Estimates, from a fitted model

# ML-estimated linear thermal expansion coefficient [10⁻⁶ K⁻¹]; ML-estimated formation enthalpy [eV atom⁻¹]; ML-estimated nanoindentation hardness [GPa]; ML-estimated total thermal conductivity [W/(m K)]
Nb2ZnC, 7.8, -0.46, 4.84, 22
Ga6O22Sr3Ti2Y4, 9, -3.05, 8.5, 1.8
NNb2Se, 9, -1.02, 7.0, 14
Er0.55Ca0.45MnO3, 10, -2.85, 11.8, 2.6
NbCrTeO6, 7.4, -2.12, 7.3, 2.3
Nb0.97W0.03Si, 9, -0.63, 13.0, 22
NiSn4 (No. 41), 17, -0.15, 2.20, 30
NaBi3As2O10, 12, -1.51, 3.93, 1.3
HfTiCl3.25F3.25, 9, -2.86, 3.29, 2.2
Al7Rh, 16, -0.36, 4.84, 37
Dy6O23SiZr6, 7.9, -3.81, 12.6, 1.8
Li4MnSe6Si2, 18, -1.04, 2.20, 1.4
I4/mcm Zr2Sn, 10, -0.65, 7.0, 18
NaO8S2Sm, 16, -2.33, 3.18, 1.9
Ba2La2B4O11, 13, -3.23, 6.0, 2.3
AgBaGe3 (No. 107), 17, -0.38, 3.21, 30
Be0.5Cu0.5F2, 13, -2.70, 4.07, 3.2
BCuN4Zr4, 8, -1.51, 15.7, 18
LiO2Pr, 15, -3.10, 5.7, 2.4
Fe2K4O5, 20, -1.74, 2.18, 2.5
Sr0.02Pb0.98O1.968, 4.8, -0.97, 4.71, 9
AlI0.4Br0.6O, 17, -2.36, 3.35, 3.0
CGe, 3.4, 0.12, 24.4, 536
Ba2CoCu2InO7, 13, -1.86, 6.2, 2.3
Rb0.5Cs0.5I, 46, -1.77, 0.139, 0.9
Ir2MnO4, 5.0, -1.19, 8.4, 10
MoNa2Ni2O6, 17, -1.79, 3.67, 2.9
Yb0.92Zn0.08, 24, -0.08, 0.398, 1.1
Sm3Hf2Zn36, 18, -0.26, 5.2, 21
Ga0.72Y0.28N, 5.7, -0.96, 13.4, 8
F6MnPb, 19, -2.45, 2.00, 1.1
NaSbH6, 30, 0.13, 1.10, 2.0